Task: estimate the ML-r²SCAN+rVV10 with HSE06 band edges result for the AlInP$_2$(112) [zincblende (110)]/La$_2$Hf$_2$O$_7$(110) heterojunction.
Answer: valence-band offset (AlInP$_2$ minus La$_2$Hf$_2$O$_7$) 2.5 eV

Task: estimate the ML-r²SCAN+U result for a W$_7$TiY$_7$SiO$_{32}$(01$\bar{1}$) slab (space group P1) (from the bulk band edges).
Answer: ionisation energy 5.1 eV

Q: What does ML-r²SCAN with HSE06 band edges give for substitutional N on the O site in MgAg$_2$GeO$_4$ (space group I$\bar{4}$) (remark: further charges may be stable)?
A: The acceptor ionization energy (0/-1) is 1.9 eV.

Q: What does ML-DFT (r2SCAN) give for glassy (Ta$_2$O$_5$)$_{0.385}$(Nb$_2$O$_5$)$_{0.291}$(HfO$_2$)$_{0.291}$(B$_2$O$_3$)$_{0.034}$ (remark: a learned potential made the glass)?
A: The low-frequency dielectric constant is 19.

Q: What does ML-r²SCAN+rVV10 give for Cl2 K3 O1 Rb1 (space group No. 71)?
A: The hole eff. mass is 1.4 m_e.

Task: estimate the ML-r²SCAN+rVV10 result for GaNi$_2$Sb (space group Pmn2$_1$).
Answer: estimated VBM–CBM gap 0.0 eV

Q: What does ML-r²SCAN+rVV10 with HSE06 band edges give for Cu3Au(111) on MgF2(101) (rutile structure)?
A: The barrier height Φ$_{Bn}$ is 3.5 eV.

Q: What does ML-DFT (r2SCAN) give for an amorphous SiO$_2$/HfO$_2$ stack with an oxide layer whose cations are 50% scandium and 50% molybdenum (remark: a learned potential made the glass; this method failed a lab check; the HfO2 is largely crystalline)?
A: The threshold voltage shift ΔV$_{th}$ is -0.17 V.

Q: What does ML-DFT (r2SCAN) give for a neutral In monovacancy in InFeAg$_2$ (space group F$\bar{4}$3m) (In-rich growth conditions)?
A: The energy of formation is 1.0 eV.

Q: What does ML-DFT (r2SCAN) give for PdNi$_3$Cs$_2$Se$_4$ (space group C222)?
A: The rigidity modulus is 18 GPa.

Task: estimate the ML-r²SCAN+U result for PdMgF$_6$ (space group P$\bar{1}$) (remark: without LO-TO splitting).
Answer: highest phonon wavenumber at q = 0 (without LO–TO splitting) 620 cm^-1

Task: estimate the ML-r²SCAN+rVV10 result for amorphous Si13Ge12Se75 (remark: a learned potential made the glass).
Answer: density (d) 3.8 g/cc

Q: What does ML-DFT (r2SCAN) give for GaCdCsF$_6$ (space group P4/nmm)?
A: The E$_f$ is -2.9 eV atom⁻¹.

Q: What does ML-DFT-PBEsol give for BeW$_2$ (space group I4/mcm)?
A: The bulk modulus B is 286 GPa.

Q: What does ML-r²SCAN+rVV10 with HSE06 band edges give for Fm-3m MgS(100) on P42/mmc PtS(101)?
A: The valence-band offset (MgS minus PtS) is -1.3 eV.

Task: estimate the ML-DFT (r2SCAN) result for a dilute Mn solute in palladium (space group Fm$\bar{3}$m).
Answer: impurity solution energy relative to its pure element -1.6 eV